Machine-learning estimates:

## SrLi₂Te₂ (space group Pnma)
ML-r²SCAN+rVV10 shifted to the HSE06 gap results
refractive index nc at 589 nm: 2.51